Estimates, from a fitted model

# ML-estimated room-temperature thermal conductivity [W/(m K)]; ML-estimated highest phonon frequency [cm⁻¹]; ML-estimated volume per atom [Å³]; ML-estimated Young's modulus [GPa]; ML-estimated enthalpy of formation [eV/atom]
Ba5Ga4Te4S7 = 0.84, 393, 29.6, 49, -1.57
ZrAsSe3 = 2.11, 300, 24.8, 49, -0.96
Sr3S4 = 1.68, 359, 25.9, 66, -2.05
Sn3CoCd3K6S13 = 0.95, 372, 26.3, 33, -0.97
Bi4Li12S13 = 0.87, 418, 19.91, 43, -1.03
Gd5Eu3O12 = 3.58, 610, 15.17, 160, -3.67
Bi2Zn2Dy = 2.27, 181, 26.7, 61, -0.40
Bi6Al2Sr5 = 0.83, 258, 34.2, 48, -0.79
Tl12Ru4Ce = 6.3, 202, 23.6, 77, -0.01
Ba4As3F23 = 1.78, 676, 14.30, 51, -3.11
Na3Sr4Mn2Sb5 = 1.32, 219, 30.5, 50, -0.80
Tl2O5 = 2.46, 840, 13.66, 73, -0.44
TbNaSe2 = 2.53, 187, 25.8, 63, -1.92
FeMnTe = 4.06, 243, 18.96, 71, -0.24
In3LaB4O12 = 3.96, 1325, 11.18, 130, -2.58
FeMg3 = 15.6, 308, 18.74, 79, 0.07
SrFPbSbS3 = 0.72, 371, 23.8, 50, -1.44
BrK0.7Rb0.3 = 2.06, 124, 37.7, 18, -2.03
ZnB2Te4 = 5.6, 596, 24.2, 68, -0.11
Sr2.92Ba0.08GaSb3 = 0.96, 205, 33.5, 52, -0.97
Al2BaSe4 = 1.41, 420, 28.5, 46, -1.56
FeB2Mn2 = 18.4, 707, 9.04, 320, -0.37
SrCS3 = 1.01, 1155, 22.0, 37, -1.07
Mn0.43Cd0.57Te = 1.52, 182, 32.0, 35, -0.50
NiTiF6 = 3.07, 665, 12.72, 67, -3.06
RbCrS2 = 2.29, 346, 21.2, 90, -1.16
Ag3I4Li = 0.278, 236, 32.9, 15, -0.57
Ca0.8Sr0.2F2 = 4.26, 372, 13.98, 100, -4.24
K2Zr2PdSe6 = 0.90, 279, 27.2, 36, -1.31
Cs3Sr2Er3Br2F14 = 0.96, 517, 19.76, 51, -3.78
Zr2Sc2O7 = 2.49, 808, 11.97, 250, -3.79
PrOBiSe2 = 1.40, 386, 24.1, 74, -1.74